# Surrogate-model predictions for real and hypothetical materials (not first-principles results)

ML-r2SCAN+rVV10 with HSE06 band edges run on cubic AlSb(110) with a t-ZrO₂(100) overlayer finished: hole barrier from ZrO₂ into AlSb = -4.3 eV
ML-r2SCAN+rVV10 with HSE06 band edges run on palmierite-type Ba₃P₂O₈(0001) with a cubic RbHgF₃(110) overlayer finished: hole barrier from RbHgF₃ into Ba₃P₂O₈ = -0.6 eV
ML-r2SCAN+rVV10 with HSE06 band edges run on cubic ZnAl₂O₄(100) with a hexagonal Si₃N₄(0001) overlayer, lattice match 2 finished: hole barrier from Si₃N₄ into ZnAl₂O₄ = 2.3 eV
ML-r2SCAN+rVV10 with HSE06 band edges run on F-43m ZnSe(100) on R-3m CdCN2(01-12) finished: hole barrier from ZnSe into CdCN₂ = 0.7 eV
ML-r2SCAN+rVV10 with HSE06 band edges run on P4/nmm PrOI(001) on C2221 Y3TaO7(100) (remark: 4f levels left out) finished: hole barrier from PrOI into Y₃TaO₇ = -1.2 eV
ML-r2SCAN+rVV10 with HSE06 band edges run on F-43m AlSb(110) on Cmc21 Y3GaO6(110) finished: hole barrier from AlSb into Y₃GaO₆ = 3.1 eV
ML-r2SCAN+rVV10 with HSE06 band edges run on cubic Ar(111) with a SiO₂(100) (P4₁2₁2) overlayer finished: hole barrier from SiO₂ into Ar = 1.3 eV
ML-r2SCAN+rVV10 with HSE06 band edges run on rhombohedral InF₃(011̄2) with a cubic CaTe(100) overlayer finished: hole barrier from CaTe into InF₃ = 5.6 eV
ML-r2SCAN+rVV10 with HSE06 band edges run on hexagonal ZnO(112̄0) with a cubic SrTe(100) overlayer, lattice match 2 finished: hole barrier from SrTe into ZnO = 1.8 eV
ML-r2SCAN+rVV10 with HSE06 band edges run on cubic C(110) with a rhombohedral MgPSe₃(0001) overlayer finished: hole barrier from MgPSe₃ into C = 0.1 eV
ML-r2SCAN+rVV10 with HSE06 band edges run on P-3m1 BaMg2Sb2(0001) on Pca21 ZrO2(100) finished: hole barrier from BaMg₂Sb₂ into ZrO₂ = 4.2 eV
ML-r2SCAN+rVV10 with HSE06 band edges run on C2/c Nb2O5(100) on I4/mmm Ba2ZrO4(110) finished: hole barrier from Nb₂O₅ into Ba₂ZrO₄ = -0.6 eV